| Compound | Space group | Theory | Abbe number |
|---|---|---|---|
| CaYO(LaO<sub>3</sub>) | Pnma, orthorhombic | ML-r2SCAN shifted to the HSE06 gap | 40.6 |
| CsRbO | P4/nmm | ML-r2SCAN+rVV10 shifted to the HSE06 gap | 14.0 |
| K2LaBiN4O6 | Immm | ML-r2SCAN shifted to the HSE06 gap with spin–orbit coupling | 12.7 |
| (O10H6)(O8H4N2) | P-1 | ML-r2SCAN+rVV10 shifted to the HSE06 gap | 48.0 |